In place of calculations or measurements, all entries below give a machine-learned model's estimate of what the named method would yield. Some random noise has been added.

Our ML-predicted HSE06 estimate of the cluster binding energy (isolated neutral vacancy and dopants minus the neutral cluster) for a vacancy decorated with one Se and three Bi on adjacent substitutional sites in Si (Fd-3m) is 7.75 eV.
We report the ML-predicted HSE06 pair binding energy (energy of the isolated neutral defects minus that of the neutral pair) for one Y atom in place of a host B atom and H at an interstitial site on neighbouring sites in cubic BN as about 1.3 eV.
The ML-predicted r2SCAN functional places the work of adhesion (energy per area to part the interface into relaxed surfaces, leaving the impurity where the energy is lower) for VSi-ended V3Si(001) (A15 structure) coated with Cu(001), with a sheet density of 6.9e14 Cl atoms per cm² at the boundary (remark: not checked against measurements) at about 0.37 J/m².
The ML-predicted HSE06 functional places the binding energy (separated minus paired, all defects neutral) for the O vacancy in α-Al2O3 after capturing an extra S atom between lattice sites at 11.5 eV.
Result for the Ag(001)/Ti-ended Ti2SC(0001) (211 MAX structure) interface with 4.4e14 atoms/cm² of H (remark: this method has passed no lab check, and failed one on pairs that react), ML-predicted r2SCAN+rVV10 level, separation energy per unit area (after relaxation, impurity kept on the side that minimizes the energy): about 2.5 J/m².
The value we adopt for the ML-predicted HSE06 pair binding strength (energy by which the neutral pair lies below its separate neutral constituents) of a pair of adjacent defects in θ-Al2O3 comprising Sb substituting for O and Ca substituting for Al is 1.79 eV.
[ML-predicted HSE06] The incremental binding energy (separate cluster and interstitial minus the combined complex, all neutral) for a vacancy decorated with three Sb on adjacent substitutional sites in Si with the Mo_i defect attached is 1.7 eV.
ML-predicted r2SCAN predicts the work of separation after relaxation for AgMg(110) on ZnTiO3(0001) (ilmenite structure) with O impurities at 5.6e14 cm⁻² where the two meet (remark: not checked against measurements) to be about 1.2 J/m2.
When a complex of the Pd_i defect and a single Zn atom replacing Ge at nearest-neighbour separation in SiGe, ordered as zinc blende (the real alloy is random) is treated with ML-predicted HSE06, the pair dissociation energy (energy needed to split the neutral pair into isolated neutral defects) is 1.6 eV.
In the case of C at an interstitial site taken up by a vacancy on the O sublattice in CeO2 (Fm-3m), the complex binding energy (sum of the two neutral formation energies minus that of the neutral pair) from ML-predicted HSE06 is 2.6 eV.
Going by ML-predicted r2SCAN, the work of separation (relaxed separated slabs minus the joined interface, per unit area, with the impurity on its preferred side) for Sn(100) deposited over 4.6 S atoms per square nanometre on tugarinovite-type MoO2(-101) (remark: not checked against measurements) should be 0.4 J/m2.
ML-predicted HSE06 predicts the total neutral-cluster binding energy for the dopant-decorated vacancy Zn3GeV in silicon to be 6.14 eV.
ML-predicted r2SCAN | amorphous Sc0.8Y0.2O1.5 on Si(001) with one Ta atom in an interstitial position at the interface (remark: an idealized interface; a learned potential made the glass) | solute segregation energy (energy with the dopant at its preferred interface site less that with it in the semiconductor) | 0.0 eV
Estimated binding energy (drop in energy from two distant neutral defects to one neutral pair) for a defect pair in zinc-blende GaSb with C on the Sb sublattice next to the V_Ga defect (ML-predicted HSE06): about -0.4 eV.
With exchange and correlation described by ML-predicted r2SCAN, the relaxed separation energy per unit area for Mo(110)/Co2Si-type Ni2Si(100) with Mg at a coverage of 0.55 ML between film and substrate (remark: not checked against measurements) is 2.6 J/m2.
